Surrogate-model predictions

* cubic Ir3Ge7 (100)/tetragonal TiAlN2 (001) [rock salt (100)] interface: surrogate r2SCAN+rVV10 work of separation 2.15 J/m²
* rock-salt InTe (100)/tetragonal Ba2ZnN2 (001) interface: surrogate r2SCAN+rVV10 (remark: this method failed a lab check: work of separation) work of separation 0.78 J/m²